Estimates for ideal, clean interfaces

ML-r2SCAN+rVV10 run on β-KBiS₂(101̄4)/rhombohedral ZnPtF₆(011̄2) interface finished: ideal work of separation (W_sep) = 0.6 J/m2
ML-r2SCAN+rVV10 run on perovskite Ti₃AlC(100)/tetragonal Bi₂O₂Te(103) interface (remark: this method failed a lab check: work of separation) finished: ideal work of separation (W_sep) = 2.5 J/m2
ML-r2SCAN+rVV10 run on Mg(0001)/IrO₂(101) (rutile structure) interface (remark: this method has passed no lab check, and failed one on pairs that react) finished: separation work = 4 J/m2
ML-r2SCAN+rVV10 run on cubic HoTe(100)/half-Heusler TmNiSb(110) interface (remark: this method failed a lab check: work of separation) finished: ideal work of separation (W_sep) = 1.4 J/m2
ML-r2SCAN+rVV10 run on Fd-3m Co3O4(110) on P21/c NdS2(010) finished: ideal work of separation (W_sep) = 1.7 J/m2
ML-r2SCAN+rVV10 run on tetragonal Ta₂B(101)/tetragonal TaO₂(101) interface finished: ideal work of separation (W_sep) = 3.4 J/m2
ML-r2SCAN+rVV10 run on Im-3m W(100) on Pm-3m ErMg(111) finished: ideal work of separation (W_sep) = 3.6 J/m2
ML-r2SCAN+rVV10 run on Cmc21 Si2N2O(100) on R-3c Cr2O3(01-12) finished: ideal work of separation (W_sep) = 3.2 J/m2